Surrogate-model predictions

estimated DFT-HSE06 gives interstitial Cl next to interstitial Cr in diamond cubic Si in Fd-3m a binding energy (positive if they attract) (Fermi level at the conduction band's bottom) of 1.07 eV. estimated DFT-HSE06 predicts that N on O's site next to Y on Zr's site in HfZrO4 in Pc (an ordered alloy) has a binding energy (positive if they attract) (N_O(+1) + Y_Zr(-1) → N_O–Y_Zr(0)) of 0.23 eV. estimated DFT-r2SCAN gives interstitial germanium (Ge_i) diffusion in rhombohedral LaAlO3 in R-3c (neutral charge state) a migration barrier of 1.06 eV. estimated DFT-HSE06 predicts that the Mn_i-C_O complex in cubic In2O3 has a binding energy (positive if they attract) (C_O(+4) + Mn_i(+2) → C_O–Mn_i(+6)) of -1.77 eV. ML-DFT-HSE06 predicts that interstitial cobalt (Co_i) diffusion in zinc blende GaSb in F-43m (neutral charge state) has a migration barrier of 0.21 eV. ML-DFT-HSE06 gives Ba on Si's site next to Y on Hf's site in HfSiO4 in I41/amd a binding energy (positive if they attract) (Ba_Si(+2) + Y_Hf(0) → Ba_Si–Y_Hf(+2)) of 0.52 eV. ML-estimated DFT-r2SCAN gives C migration by the interstitial mechanism in La2O3 in P-3m1 (hexagonal, charge 0) a migration barrier of 1.6 eV. surrogate DFT-HSE06 gives the W_Zr-In_Zr complex in baddeleyite (ZrO2) (remark: shallow levels aren't counted) a transition level above valence band (-1/-2) of 5 eV. estimated DFT-HSE06 predicts that the Y_Si-As_Si complex in sinoite (Si2N2O) has a binding energy (positive if they attract) (As_Si(+1) + Y_Si(0) → As_Si–Y_Si(+1)) of 0.54 eV. estimated DFT-HSE06 gives the W_Zn-N_Te complex in sphalerite ZnTe a binding energy (positive if they attract) (between neutral defects) of 1.71 eV. estimated DFT-HSE06 gives Ba on Hf's site next to interstitial K in monoclinic HfO2 in P21/c a binding energy (positive if they attract) (Fermi level at the conduction band's bottom) of 0.47 eV. ML-estimated DFT-HSE06 gives the Sr_In-P_In complex in zinc blende InP in F-43m a binding energy (positive if they attract) (P_In(+2) + Sr_In(-1) → P_In–Sr_In(+1)) of 0.95 eV.